Estimated by a model fitted to DFT

At the surrogate r2SCAN+rVV10 level, Ti5Si3(10-10) [P63/mcm] on a ZrB2(10-11) [P6/mmm] substrate shows an interfacial work of separation of 4.1 J/m2.

According to surrogate r2SCAN+rVV10, P63/mmc Co(10-10) on Pbam Y4C5(100) has an interfacial work of separation of 2.34 J/m2.